Zn6Sn5Sb12 (I-43m), (110) surface
functional: ML-r2SCAN
ionization energy: 4.8 eV

Ca6Mg2AlZnPd3 (C2/m)
functional: ML-r2SCAN
estimated VBM–CBM gap: 0.0 eV

sodium platinum selenide NaPt₂Se₃ (P6₃mc)
functional: ML-HSE06, on the structure from r²SCAN+rVV10
electronic contribution to the relative permittivity at the HSE06 level: 10

NaTaO₃/SrSn₀.₅Ti₀.₅O₃ heterostructure, pseudomorphic on GdScO₃(001)
functional: an ML model of a dielectric-dependent hybrid with spin–orbit coupling
remark: this method failed a lab check
valence band offset ΔEv (positive if lower in the second layer): 0.1 eV

Mg₂SiO₄ (Pnma), substitutional lithium on the magnesium site
functional: ML-r²SCAN with HSE06 band edges
remark: further charges may be stable
(0/-1) thermodynamic transition level above the valence band edge: 1.9 eV

OsO₂/GaN (0001)
functional: ML-r²SCAN with HSE06 band edges
remark: this method failed a lab check
ΦBn: 1.1 eV

Ba-Mg-Pt compound Ba₂Mg₁₂Pt₇ (P6̄)
functional: ML-r2SCAN
intraband plasma frequency: 3.5 eV

Ba₂TeF₂ (I4/mmm), fluorine self-interstitial
functional: ML-r²SCAN with HSE06 band edges
remark: further charges may be stable
(0/-1) thermodynamic transition level above the valence band edge: 0.6 eV

Hg0.5625Mg0.4375Te/CdTe on CdTe(001)
functional: ML-HSE06 with spin–orbit coupling
remark: this method failed a lab check
conduction band offset ΔEc (positive if lower in the first layer): 0.3 eV

a-As₁₈Si₈Se₄₇Te₂₇
functional: ML-r²SCAN+D3
remark: a learned potential made the glass
energy of formation per atom: -0.1 eV/atom

mercury beryllium sulfide HgBe₂S₃ (Fdd2), (010) face
functional: an ML model of the study of adsorption in HSE06 (starting from r²SCAN's structures)
Cl adsorption energy (HSE06): 0.4 eV

gallium molybdenum oxide Ga₇Mo₇O₃₀ (R3̄), paired Ga-on-Mo and Mo-on-Ga antisites, charge: 0
functional: ML-r²SCAN+U
close anti-site pair energy: 2.1 eV

Cs2InGaO4 (I-4)
functional: ML-PBE0
enthalpy of formation: -1.7 eV/atom

scandium gallium oxide Sc₂GaO₄ (I4/mmm), (102) face
functional: ML-r2SCAN
work function φ: 3.6 eV

barium strontium niobium oxide Ba₃SrNb₂O₉ (P3̄m1), (0001) face, from the bulk band edges
functional: ML-HSE06
ionization energy: 3.4 eV

Ti-Pt-Al compound Ti₁₃Pt₈Al₉ (R3m)
functional: ML-r2SCAN
estimated VBM–CBM gap: 0.0 eV